Surrogate-model predictions

4H-SiC, substitutional B on the C site adjacent to Y at a site normally held by C by ML-HSE06 -> fixed-charge binding energy (q = +1) 1.45 eV
sapphire (Al2O3), vacant O site with Nb occupying one Al site as its nearest neighbour by ML-HSE06 (remark: shallow levels aren't counted) -> position of the -1/-2 level above the VBM 7.05 eV
ferroelectric orthorhombic HfO2, Si at a Hf site paired with interstitial C by ML-HSE06 -> energy lowering upon pairing, Si_Hf(0) + C_i(+4) → Si_Hf–C_i(+4) 2.06 eV
m-ZrO2, Be on Zr's site next to interstitial H by ML-HSE06 (remark: shallow levels aren't counted) -> ε(-1/-3) − E_V 4.67 eV